Wherever a method is named below, the value is a machine-learned estimate of what it would give, not a calculation or measurement. Some random noise has been added.

According to ML-HSE06, the pairing energy (isolated neutral defects minus neutral pair, positive if bound) for the Cd-on-B substitution as a nearest neighbour of the Sc interstitial in BN (F-43m) equals about 5.31 eV.
What does ML-r2SCAN give for the segregation energy (energy change on moving the dopant from inside the semiconductor to its most stable interface site) of a substitutional Te atom located at the Ge(001)/ScAs boundary (remark: an idealized interface)? -2.16 eV.
System: a vacant site bordered by one Mg and two P in substitutional positions in Si; functional: ML-HSE06; total association energy (energy released when the vacancy and all dopants come together, all species neutral): 6.1 eV.
For the Te-on-O substitution immediately neighbouring Na substituting for Sr in tetragonal SrTiO3, the ML-HSE06 binding energy (separated minus paired, all defects neutral) is 1.41 eV.
The entry for Ru on the Si sublattice next to an interstitial Ta atom in SiGe, ordered as zinc blende (the real alloy is random) records the ML-HSE06 defect-pair binding energy (all species neutral, positive for attraction) as 1.56 eV.
Within the ML-HSE06 approximation, the pair binding strength (energy by which the neutral pair lies below its separate neutral constituents) for Be substituting for Ge and Ti at an interstitial site on neighbouring sites in quartz-type GeO2 takes the value 7.15 eV.
Result for the In(101)/Ta-ended aluminium diboride-type TaB2(0001) interface with a sheet density of 6.7e14 B atoms per cm² (remark: not checked against measurements), ML-r2SCAN level, work of separation: about 2.4 J/m².
The defect-defect binding energy obtained with ML-HSE06 for the 1NN complex of Ca on the Si sublattice with one Cu atom in place of a host Si atom in Si (Fd-3m) (remark: all defects neutral) is about 2.3 eV.
Entry for the ZrMo2 (relaxed from COD 1522745)/Si(001) interface with Sn on a host lattice site (remark: an idealized interface): ML-r2SCAN segregation energy (energy change on moving the dopant from inside the semiconductor to its most stable interface site) = -1.14 eV.
We report the ML-HSE06 cumulative binding energy for a vacancy decorated with three C and one P on adjacent substitutional sites in germanium (remark: all defects neutral) as 2.5 eV.
Question: For Sb on the Ge sublattice in the interfacial region of V/Ge(001) (remark: an idealized interface), what is the minimum segregation energy (interface minus semiconductor interior, at the most favourable site) in ML-r2SCAN? Answer: -1.4 eV.
